Within ML-r2SCAN+rVV10 with HSE06 band edges, Ta(110) on La2SiO5(−101) (X1 oxyorthosilicate structure) is found to have an electron barrier height of 2.02 eV.
Ni (001)/Ga2O3 (11−20) (corundum type) was studied in ML-r2SCAN+rVV10 with HSE06 band edges, where its electron barrier height equals 0.88 eV.